| Compound | Symmetry | System | Theory | Remark | Result |
|---|---|---|---|---|---|
| Cu4 Se10 Si2 Tb3 | R3̄, no. 148 | indium atom occupying a silicon lattice site | ML-HSE06 hybrid DFT | further charges may be stable; 4f levels left out | transition level above valence band (+1/0) 0.39 eV |
| C2 Nb3 | R3̄m, no. 166 | (0001) face | ML-r2SCAN meta-GGA | - | surface energy 2.55 J/m2 |
| amorphous Ga28Se36S36 | - | - | an ML model of a learned potential | - | density 3.71 g/cm³ |
| B1 Fe1 Y1 | P4/nmm, no. 129 | (Fe_B + B_Fe) defect complex, charge: 0 | ML-r2SCAN meta-GGA | - | energy to exchange two nearby atoms 2.51 eV |
| LaScO3/PbSnO3 on BaTiO3(001) | - | - | an ML model of a dielectric-dependent hybrid + SOC | this method failed a lab check | electron barrier from the first layer into the second -2.59 eV |
| F2 Ni1 | R3̄m, no. 166 | fluorine diffusion via vacancies, ion charge: -1, path: the easiest | ML-r2SCAN+U+rVV10 on a learned potential's paths | - | migration barrier 0.74 eV |
| Zn4Ta2O9 | P-3c1 | - | ML-r2SCANh | - | static dielectric constant 19.4 |
| VN(100)–1L-BiOCl interface | - | - | ML-r2SCAN+rVV10 with HSE06 band edges | this method failed a lab check | electron barrier -0.39 eV |
| C6 Gd1 N9 | P6₃/mmc, no. 194 | - | ML-GW (G0W0@r2SCAN) | - | predicted band gap 6.42 eV |
| hexagonal CdSe(101̄0) on a M'-GdTaO₄(010) substrate, coincidence cell 2 | - | - | ML-r2SCAN+rVV10 with HSE06 band edges | 4f levels left out | valence offset (film less substrate) 2.67 eV |
| Bi2 O3 | P4̄2₁c, no. 114 | arsenic atom occupying an oxygen lattice site, growth conditions giving the lowest defect formation energy | ML-r2SCAN with HSE06 band edges | further charges may be stable | formation energy with Fermi level in mid gap 2.07 eV |
| Ge4 Ni2 O18 Ti1 Zr3 | P1̄, no. 2 | - | ML-r2SCAN meta-GGA | without LO-TO splitting | highest zone-center phonon frequency 849 cm-1 |